Rough figures, taken from calculations and perturbed at random

- o-HfO2 (Pca21), vacancy of Hf next to a vacancy of O: approximate HSE06 (remark: v_Hf(-4) may not be converged; v_Hf can rearrange into a lower defect) binding energy associated with v_Hf(-4) + v_O(+2) → v_Hf–v_O(-2) 3.64 eV
- 4H-SiC (P63mc), gallium replacing a silicon atom next to magnesium at a silicon site: approximate HSE06 binding energy for Ga_Si(-1) + Mg_Si(-1) → Ga_Si–Mg_Si(-2) -0.41 eV